Estimated by a model fitted to DFT

Task: estimate the estimated HSE result for a Ta–Ti defect pair (Ta_{Hf}–Ti_{Hf}) in ordered Hf₀.₅Zr₀.₅O₂ [Pc] (alloy with ordered site occupancy).
Answer: association energy for Ta_{Hf}³⁻ + Ti_{Hf}²⁻ -> (Ta_{Hf}–Ti_{Hf})⁵⁻ (positive means attraction) -0.62 eV

Q: What does ML-estimated HSE give for a Na–Ta defect pair (Na_{La}–Ta_{La}) in rhombohedral LaAlO₃?
A: The association energy for Na_{La}⁻ + Ta_{La}²⁺ -> (Na_{La}–Ta_{La})⁺ (positive means attraction) is 0.57 eV.

Q: What does estimated HSE give for diffusion of interstitial Fe in garnet Y₃Al₅O₁₂ (q=0)?
A: The migration barrier is 0.48 eV.

Q: What does ML-HSE give for a P–H defect pair (P_{O}–Hᵢ) in sapphire (Al₂O₃)?
A: The association energy for neutral pair from neutral constituents (positive means attraction) is 4.78 eV.

Task: estimate the surrogate HSE result for Na on Si's site next to interstitial O in α-quartz SiO2 [P3221] (remark: shallow levels aren't counted).
Answer: (2−/3−) thermodynamic transition level above the valence band edge 4.98 eV

Q: What does ML-estimated r²SCAN give for Cr migration by the interstitial mechanism in ZnSe [F-43m] (zinc-blende, charge +2)?
A: The migration barrier is 0.68 eV.

Task: estimate the estimated HSE result for Be on W's site next to Te on Se's site in 2H-WSe2 [P63/mmc].
Answer: association energy for Be_{W}⁰ + Te_{Se}⁰ -> (Be_{W}–Te_{Se})⁰ (positive means attraction) 0.64 eV

Task: estimate the ML-predicted HSE result for a Cl–Cl defect pair (Cl_{O}–Clᵢ) in A-type La₂O₃ (remark: shallow levels aren't counted).
Answer: (4+/2+) thermodynamic transition level above the valence band edge 0.52 eV

Q: What does ML-estimated HSE give for La on Al's site next to Lu on Al's site in wurtzite AlN [P63mc]?
A: The association energy for La_{Al}⁰ + Lu_{Al}⁰ + e⁻ -> (La_{Al}–Lu_{Al})⁻ (positive means attraction) is 0.03 eV.

Task: estimate the estimated r²SCAN result for diffusion of interstitial In in rutile GeO₂ (q=+3).
Answer: migration barrier 0.54 eV

Task: estimate the surrogate HSE result for a vacancy–N defect pair (V_{Ga}–Nᵢ) in β-Ga₂O₃.
Answer: association energy for V_{Ga}³⁻ + Nᵢ⁺ -> (V_{Ga}–Nᵢ)²⁻ (positive means attraction) 2.8 eV

Task: estimate the estimated HSE result for an Y–Be defect pair (Y_{Hf}–Beᵢ) in monoclinic HfO₂ [P2₁/c].
Answer: association energy for Y_{Hf}⁻ + Beᵢ²⁺ -> (Y_{Hf}–Beᵢ)⁺ (positive means attraction) 0.66 eV